Estimated by a model fitted to DFT

| Crystal | Space group | Case | Theory | Remark | Result |
|---|---|---|---|---|---|
| ZrO2 | - | Ni atom at an interstitial site carrying total charge 0, tetragonal | ML-predicted r2SCAN | - | migration barrier 1.38 eV |
| w-AlN | - | iron atom occupying an aluminum site paired with sulfur at a nitrogen site | estimated HSE06 | shallow levels aren't counted | transition level above valence band (0/-1) 5.57 eV |
| quartz-type GeO2 | - | nearest-neighbour pair of the La-on-Ge substitution and S on the O sublattice | ML-predicted HSE06 | - | binding energy of the -1 complex 0.36 eV |
| zinc-blende SiGe | - | nearest-neighbour configuration of an extra Li atom between lattice sites and P at a site normally held by Si, an ordered alloy | surrogate HSE06 | - | pair binding energy for a Fermi level at the valence band's top -0.4 eV |
| crystalline InGaZnO4, with Ga and Zn ordered in rows | - | complex of the S-on-O substitution and Li occupying one Zn site at nearest-neighbour separation | ML-predicted HSE06 | shallow levels aren't counted | ε(+1/-1) referenced to the valence band edge 1.69 eV |
| hexagonal GaN | - | Ge_Ga-Mn_Ga pair | estimated HSE06 | - | stabilization energy of the pair in Ge_Ga(+1) + Mn_Ga(-1) → Ge_Ga–Mn_Ga(0) 0.52 eV |
| bixbyite Y2O3 | - | Cu on Y's site next to Si on Y's site | surrogate HSE06 | shallow levels aren't counted | position of the -1/-3 level above the VBM 5.03 eV |
| monoclinic HfO2 | - | Li_Hf-Li_i complex | surrogate HSE06 | shallow levels aren't counted | 0/-2 ionization level above the VBM 1.44 eV |
| zinc-blende InP | F-43m | Ga_P substitution paired with an extra, interstitial Fe atom | estimated HSE06 | shallow levels aren't counted | +2/+1 charge-state transition energy above the VBM 0.27 eV |
| zinc-blende BAs | - | diffusing C interstitials, q = -1 | ML-r2SCAN | - | hopping barrier for long-range diffusion 1.15 eV |
| rock-salt MgO | - | Ga on O's site next to interstitial Mn | estimated HSE06 | - | binding energy for Ga_O(0) + Mn_i(+1) → Ga_O–Mn_i(+1) 1.82 eV |
| zinc-blende GaAs | - | Te_As-W_Ga pair | ML-estimated HSE06 | - | binding energy with the Fermi level at the valence band's top -0.76 eV |